NiSn7I16 in P-3m1
functional: ML-r2SCAN and r2SCAN+rVV10
ε(0): 27.5

TiCuNd2O6 in P21/c, monoclinic
functional: ML-r2SCANh
ε(0): 27.0

GaAlSc8Li2O16 in Cm, monoclinic
functional: ML-r²SCAN
ε(0): 15.0

BiIn2ZnHoS7 in P-1, triclinic
functional: ML-r2SCAN+rVV10
ε(0): 20.7